Surrogate-model predictions

diamond, extra, interstitial F atom beside a C interstitial / estimated HSE06 / defect-pair binding energy for C_i(+1) + F_i(-1) + h⁺ → C_i–F_i(+1) 3.06 eV